Machine-learning estimates, not calculations

Compound  Theory  Remark  Interfacial work of separation [J/m^2]
orthorhombic perovskite-structured YAlO₃(001)/Ir(001) interface  ML-r2SCAN+rVV10  this method failed a lab check: a work of adhesion's change between two substrates  1.91
B-type pentoxide-structured Nb₂O₅(100)/V(110) interface  ML-r2SCAN+rVV10  this method failed a lab check: a work of adhesion's change between two substrates  3.91
tetragonal Cu₂CdSiTe₄(103)/orthorhombic AlGaN₂(010) [wurtzite (10-10)]  ML-r2SCAN+rVV10  -  0.77
Fm-3m Au(110) on P-31m CdAs2O6(10-10)  ML-r2SCAN+rVV10  this method failed a lab check: work of separation  0.89